Estimated by a model fitted to DFT

[ML-predicted r2SCAN+rVV10] NbAu2(10-10)/tantalum disilicide (0001) interface: work of separation = 4.55 J/m²
[ML-predicted r2SCAN+rVV10] silver(111)/nickel monoaluminide (110) interface: work of separation = 2.37 J/m²
[ML-predicted r2SCAN+rVV10] ScPd3(111)/diyttrium carbide (0001) interface: work of separation = 3.14 J/m²
[ML-predicted r2SCAN+rVV10] barium(110)/carbon(001) (diamond structure) interface (remark: this method failed its lab check): work of separation = 2.09 J/m²
[ML-predicted r2SCAN+rVV10] sodium(100)/titanium aluminum carbide 312 (0001) interface: work of separation = 1.21 J/m²
[ML-predicted r2SCAN+rVV10] ZrPtGe(101)/YPd3(100) interface: work of separation = 3.3 J/m²
[ML-predicted r2SCAN+rVV10] Rb2Se3(110)/Ba2NF(0001) interface: work of separation = 0.55 J/m²
[ML-predicted r2SCAN+rVV10] niobium diarsenide (20-1)/platinum ditelluride (0001) interface: work of separation = 0.73 J/m²
[ML-predicted r2SCAN+rVV10] ScRh3(110)/antimony trisulfide (101) interface (remark: this method failed a lab check: work of separation): work of separation = 2.53 J/m²
[ML-predicted r2SCAN+rVV10] Immm Nb3B4(001) on Cmmm Ta5B6(010): work of separation = 6.29 J/m²
[ML-predicted r2SCAN+rVV10] iridium oxide (110)/tantalum diboride (10-11) interface: work of separation = 2.69 J/m²
[ML-predicted r2SCAN+rVV10] diplatinum silicide (100)/iridium(111) interface: work of separation = 4 J/m²